Surrogate-model predictions

## Pm-3m LuPd(110) on Fd-3m ZnGa2O4(110)
ML-r2SCAN+rVV10 results
remark: this method failed a lab check: work of separation
interface separation energy: 3.03 J/m2

## cubic BeSe(111)A/hexagonal InN(0001)B
ML-r2SCAN+rVV10 results
interface separation energy: 3.7 J/m2

## rhombohedral Ti₈C₅(011̄5)/half-Heusler NbFeSb(110)
ML-r2SCAN+rVV10 results
remark: this method failed a lab check: work of separation
interface separation energy: 2.66 J/m2

## rock-salt TbAs(100)/orthorhombic InOF(101)
ML-r2SCAN+rVV10 results
remark: this method failed a lab check: work of separation
interface separation energy: 1.45 J/m2

## Ni(001)/Pd₂Si(0001)
ML-r2SCAN+rVV10 results
remark: this method has passed no lab check, and failed one on pairs that react
work of interfacial separation per unit area: 3.52 J/m2

## monoclinic In₂Ge₂O₇(010)/tetragonal AcOCl(001)
ML-r2SCAN+rVV10 results
interface separation energy: 0.95 J/m2

## Cmcm CaAg(010) on P63/mmc GaS(0001)
ML-r2SCAN+rVV10 results
remark: this method failed a lab check: work of separation
interface separation energy: 0.74 J/m2

## cubic CoSi(100)/tetragonal MnF₂(100)
ML-r2SCAN+rVV10 results
remark: this method failed a lab check: work of separation
interface separation energy: 0.67 J/m2

## rhombohedral BiAlO₃(112̄0)/cubic TlBr(110)
ML-r2SCAN+rVV10 results
interface separation energy: 0.7 J/m2

## hexagonal Hf(0001)/α2-Ti₃Al(101̄0)
ML-r2SCAN+rVV10 results
interface separation energy: 4.12 J/m2

## P-6m2 WC(10-10) on P-3m1 CaMg2Sb2(10-11)
ML-r2SCAN+rVV10 results
remark: this method failed a lab check: work of separation
interface separation energy: 1.23 J/m2

## hexagonal Mo₂GaC(101̄2)/orthorhombic YSi(010)
ML-r2SCAN+rVV10 results
interface separation energy: 2.28 J/m2

## hexagonal NbN(101̄0)/α2-Ti₃Al(202̄1)
ML-r2SCAN+rVV10 results
interface separation energy: 4.21 J/m2

## tetragonal Pd₄S(100)/B2 YAg(110)
ML-r2SCAN+rVV10 results
interface separation energy: 3.85 J/m2

## hexagonal Be(0001)/tetragonal Bi₂O₂Te(103)
ML-r2SCAN+rVV10 results
remark: this method failed a lab check: work of separation
interface separation energy: 1.6 J/m2

## P63/mmc Tc(10-11) on I4/mmm Sr2TiO4(001)
ML-r2SCAN+rVV10 results
remark: this method failed a lab check: work of separation
interface separation energy: 1.31 J/m2

## fcc Ag(100)/rock-salt LiF(100)
ML-r2SCAN+rVV10 results
remark: this method failed a lab check: work of separation
interface separation energy: 0.45 J/m2

## perovskite Ti₃AlC(110)/CsCl-type NdZn(110)
ML-r2SCAN+rVV10 results
interface separation energy: 2.96 J/m2

## I41/amd WB(001) on Pnma PbBr2(101)
ML-r2SCAN+rVV10 results
remark: this method failed a lab check: work of separation
interface separation energy: 0.64 J/m2

## Ga(010) on LiTaO3(10−10) (lithium niobate structure)
ML-r2SCAN+rVV10 results
remark: this method failed a lab check: a work of adhesion's change between two substrates
work of interfacial separation per unit area: 0.74 J/m2

## tetragonal V₃B₂(201)/TaN(101̄0) [P6̄m2]
ML-r2SCAN+rVV10 results
interface separation energy: 3.52 J/m2

## R-3m SnSb2Te4(0001) on P63/mmc LaSeF(0001)
ML-r2SCAN+rVV10 results
interface separation energy: 0.33 J/m2

## rock-salt TbAs(100)/tetragonal Ba₂ZrO₄(001)
ML-r2SCAN+rVV10 results
remark: this method failed a lab check: work of separation
interface separation energy: 1.09 J/m2

## cubic Ca(110)/cubic SrCl₂(110)
ML-r2SCAN+rVV10 results
remark: this method failed a lab check: work of separation
interface separation energy: 0.5 J/m2